Estimates, from a fitted model

For each compound: ML-estimated point of fusion [K]; ML-estimated shear modulus [GPa]; ML-estimated enthalpy of formation [eV/atom]; ML-estimated thermal conductivity [W/(cm K)]; ML-estimated elastic modulus E [GPa]
orthorhombic TiNiC₂ [Amm2] = 1800 120 -0.40 0.23 298
potassium calcium fluoride = 1400 28 -3.74 0.044 70
K₁.₈₇Cs₀.₁₃TeCl₆ = 860 7.5 -1.40 0.0062 19.1
Mg₁₇Ti₂ = 950 25 -0.02 0.27 63
K₃CeBr₆ = 910 7.2 -2.12 0.0074 18.9
cubic InNi₂Mo [Fm3̄m] = 1500 52 -0.07 0.16 142
cadmium monochloride = 680 10 -0.98 0.013 25.6
TaAl₂ = 2000 90 -0.27 0.22 224